Crystal	Functional	Remark	Result
R-3m BaSiF6(11-20) on R-3c Al2O3(01-12), fit 2	ML-r2SCAN+rVV10 with HSE06 band edges	-	barrier height for holes going from BaSiF₆ to Al₂O₃ -2.78 eV
sodium bifluoride (01-12)/cadmium tin phosphide (110) interface	ML-r2SCAN+rVV10 with HSE06 band edges	-	barrier height for holes going from NaHF₂ to CdSnP₂ -5.56 eV
cubic germanium telluride (111)/silver aluminum telluride (101) interface	ML-r2SCAN+rVV10 with HSE06 band edges	-	barrier height for holes going from GeTe to AgAlTe₂ 0.92 eV
Pa-3 MgTe2(100) on Ia-3 La2O3(110)	ML-r2SCAN+rVV10 with HSE06 band edges	-	barrier height for holes going from MgTe₂ to La₂O₃ 1.48 eV
zinc diphosphide (001)/rhombohedral alumina(0001) interface	ML-r2SCAN+rVV10 with HSE06 band edges	-	barrier height for holes going from ZnP₂ to Al₂O₃ 2.56 eV
Cmcm BaZnOS(010) on Fd-3m Si(100), fit 4	ML-r2SCAN+rVV10 with HSE06 band edges	-	barrier height for holes going from BaZnOS to Si -2.05 eV
F-43m ZnTe(110) on F-43m GaN(110), fit 2	ML-r2SCAN+rVV10 with HSE06 band edges	-	barrier height for holes going from ZnTe to GaN 1.39 eV
Ba₃P₄(110)/cubic carbon(111) interface	ML-r2SCAN+rVV10 with HSE06 band edges	-	barrier height for holes going from Ba₃P₄ to C 1.16 eV
HgCdTe₂(100) [zincblende (110)]/zinc oxide (10-10) interface	ML-r2SCAN+rVV10 with HSE06 band edges	-	barrier height for holes going from HgCdTe₂ to ZnO 1.80 eV
boron subarsenide (10-11)/cubic gallium nitride (110) interface, lattice match 2	ML-r2SCAN+rVV10 with HSE06 band edges	-	barrier height for holes going from B₆As to GaN 0.61 eV
Pnma Mg2SiO4(101) on P42/mnm MgH2(100)	ML-r2SCAN+rVV10 with HSE06 band edges	-	barrier height for holes going from Mg₂SiO₄ to MgH₂ -0.94 eV
zinc germanium phosphide (110)/arsenic telluride (001) interface	ML-r2SCAN+rVV10 with HSE06 band edges	-	barrier height for holes going from ZnGeP₂ to As₂Te₃ -0.29 eV
aluminum nitride (11-20)/RbLaO₂(10-14) interface, lattice match 2	ML-r2SCAN+rVV10 with HSE06 band edges	-	barrier height for holes going from AlN to RbLaO₂ 1.05 eV
hexagonal molybdenum ditelluride (0001)/germanium selenide (001) interface	ML-r2SCAN+rVV10 with HSE06 band edges	-	barrier height for holes going from MoTe₂ to GeSe -0.29 eV
magnesium aluminate (110)/Ba₂ZnN₂(110) interface	ML-r2SCAN+rVV10 with HSE06 band edges	-	barrier height for holes going from MgAl₂O₄ to Ba₂ZnN₂ -3.42 eV
trigonal lanthanum oxide (0001)/zinc selenide (110) interface	ML-r2SCAN+rVV10 with HSE06 band edges	-	barrier height for holes going from La₂O₃ to ZnSe -1.54 eV
distrontium germanide (010)/cubic zirconium disulfide (111) interface	ML-r2SCAN+rVV10 with HSE06 band edges	-	barrier height for holes going from Sr₂Ge to ZrS₂ 1.22 eV
cubic strontium zirconate (110)/potassium iodide (100) interface	ML-r2SCAN+rVV10 with HSE06 band edges	-	barrier height for holes going from SrZrO₃ to KI -0.52 eV
bismuth oxytelluride (103)/calcium cyanamide (11-20) interface	ML-r2SCAN+rVV10 with HSE06 band edges	-	barrier height for holes going from Bi₂O₂Te to CaCN₂ 1.27 eV
praseodymium oxybromide (001)/rhombohedral germanium telluride (11-20) interface	ML-r2SCAN+rVV10 with HSE06 band edges	4f levels left out	barrier height for holes going from PrOBr to GeTe -3.00 eV
cesium fluoride (100)/potassium phosphide (0001) interface, lattice match 2	ML-r2SCAN+rVV10 with HSE06 band edges	-	barrier height for holes going from CsF to K₃P -5.31 eV
Sb₂Te₂Se(0001)/rhombohedral barium titanate (11-20) interface	ML-r2SCAN+rVV10 with HSE06 band edges	-	barrier height for holes going from Sb₂Te₂Se to BaTiO₃ 2.27 eV
barium peroxide (001)/Ca₄Sb₂O(001) interface	ML-r2SCAN+rVV10 with HSE06 band edges	-	barrier height for holes going from BaO₂ to Ca₄Sb₂O -2.62 eV
hexagonal boron nitride (0001)/silicon(100) interface, lattice match 2	ML-r2SCAN+rVV10 with HSE06 band edges	-	barrier height for holes going from BN to Si -1.92 eV